# ML estimates (not simulated directly)

Compound; Space group; Case; Functional; Remark; Result
Cmcm TaB(010) on Pm-3m SrTiO3(110); -; -; ML-r2SCAN+rVV10 with HSE06 band edges; this method failed a lab check; p-type Schottky barrier 3.16 eV
Y₄ScGa₂; R-3m, No. 166; -; ML-r2SCAN meta-GGA; -; interband imaginary permittivity ε″ at 0.5 eV 40.4
Ba8Hf3Zr5O24; R-3m; -; ML-r2SCAN + SOC; -; valence-band spin-splitting energy 0.00 meV
Y2ZnTcO6; P21/c; at 300 K; ML-r2SCAN+U; -; lattice heat diffusivity 1.43 mm²/s
Rb₃Na₇InPt₃Cl₁₇; P-1, No. 2; -; ML-r2SCAN+rVV10; -; arithmetic mean of the phonon frequencies 150 1/cm
MnSnF6; P1; -; ML-r2SCAN+U and HSE06; -; electronic contribution to the polarizability 7.8 Å³ per formula unit
Li₂La₄O₆(CO₃); Fmm2, No. 42; -; ML-optB86b-vdW; -; volume per atom 13.3 Å^3/atom
Co₄Ni₅; I4/mmm, No. 139; -; ML-r2SCAN meta-GGA; -; second-order elastic constant C13 173 GPa